Pnma SnS(100) on Pm-3m BaZrO3(100) was studied in ML-r²SCAN+rVV10, where its shortest distance across equals 2.3 Å.

an AlInN₂(100) [wurtzite (11-20)]/SrPo(100) junction was studied in ML-r²SCAN+rVV10, where its shortest distance across equals 2.6 Å.

a Li₃Sb(100)/Cs₂PtCl₆(111) junction was studied in ML-r²SCAN+rVV10, where its shortest distance across equals 2.3 Å.

a Ti₅Te₄(110)/LaCuO₂(112̄0) junction was studied in ML-r²SCAN+rVV10, where its shortest distance across equals 1.9 Å.

Within ML-r²SCAN+rVV10, a Mo₃Al₂C(110)/cubic LaAlO₃(110) junction is found to have a shortest distance across of 1.8 Å.

Within ML-r²SCAN+rVV10, an InTaO₄(010)/Ge₂As₂Te₅(0001) junction is found to have a shortest distance across of 3.0 Å.

Within ML-r²SCAN+rVV10, a ScF₃(110)/BaTe(100) junction is found to have a shortest distance across of 2.6 Å.

Within ML-r²SCAN+rVV10, F-43m BAs(110) on R-3m TlSbTe2(10-11) is found to have a shortest distance across of 2.3 Å.

a LaSb₅O₁₂(101̄4)/Nb₃Pt(110) junction was studied in ML-r²SCAN+rVV10, where its shortest distance across equals 2.0 Å.

a TiSi(001)/AlP(110) junction was studied in ML-r²SCAN+rVV10, where its shortest distance across equals 2.3 Å.

a NiAl(110)/Lu₂O₃(100) junction was studied in ML-r²SCAN+rVV10, where its shortest distance across equals 1.8 Å.

P213 FeSi(110) on Fd-3m Ge(111) was studied in ML-r²SCAN+rVV10, where its shortest distance across equals 2.3 Å.

a Ti₅Al₂C₃(0001)/PtAs₂(110) junction was studied in ML-r²SCAN+rVV10, where its shortest distance across equals 2.4 Å.

Within ML-r²SCAN+rVV10, a BaZnO₂(011̄2)/VN(100) junction, lattice match 2 is found to have a shortest distance across of 1.9 Å.

a TiAl(110)/SnO(001) junction was studied in ML-r²SCAN+rVV10, where its shortest distance across equals 2.8 Å.

Within ML-r²SCAN+rVV10, a SrMg₂Sb₂(101̄1)/SrTiN₂(001) junction is found to have a shortest distance across of 2.1 Å.

P6/mmm TaB2(0001) on P63mc CdSe(11-20) was studied in ML-r²SCAN+rVV10, where its shortest distance across equals 2.6 Å.

Fm-3m ZrB12(100) on Fd-3m Ge(110) was studied in ML-r²SCAN+rVV10, where its shortest distance across equals 2.1 Å.

a Li₃Sb(100)/BeSe(100) junction was studied in ML-r²SCAN+rVV10, where its shortest distance across equals 2.3 Å.

a Ca₄Bi₂O(001)/LaSF(001) junction was studied in ML-r²SCAN+rVV10, where its shortest distance across equals 2.8 Å.

Within ML-r²SCAN+rVV10, a CaIn₂P₂(0001)/Sb₂S₃(100) junction is found to have a shortest distance across of 2.5 Å.

Within ML-r²SCAN+rVV10, a WS₂(0001)/BaAl₂O₄(0001) junction is found to have a shortest distance across of 2.8 Å.

an AlInP₂(001) [zincblende (100)]/Al₄C₃(0001) junction was studied in ML-r²SCAN+rVV10, where its shortest distance across equals 2.4 Å.

a Nb(100)/Ba₂ZnN₂(001) junction was studied in ML-r²SCAN+rVV10, where its shortest distance across equals 2.0 Å.

Within ML-r²SCAN+rVV10, Fm-3m NdSe(100) on Pbcm CaNb2O4(011) is found to have a shortest distance across of 2.5 Å.

Within ML-r²SCAN+rVV10, a ZnSe(110)/Co₂FeSi(100) junction is found to have a shortest distance across of 2.3 Å.

Within ML-r²SCAN+rVV10, Ia-3 Sc2O3(110) on P63/mmc Mg(0001) is found to have a shortest distance across of 2.0 Å.

Within ML-r²SCAN+rVV10, a SrSn(010)/RbLaSe₂(101̄4) junction is found to have a shortest distance across of 3.0 Å.

a BaSe(100)/CaMnO₃(010) junction was studied in ML-r²SCAN+rVV10, where its shortest distance across equals 2.6 Å.

Within ML-r²SCAN+rVV10, a FeAl₃Si₂(100)/ferroelectric orthorhombic ZrO₂(110) junction is found to have a shortest distance across of 1.8 Å.

a Pt(100)/K(100) junction, lattice match 3 was studied in ML-r²SCAN+rVV10, where its shortest distance across equals 3.0 Å.

P42/mnm IrO2(100) on P-6m2 WC(10-11) was studied in ML-r²SCAN+rVV10, where its shortest distance across equals 1.9 Å.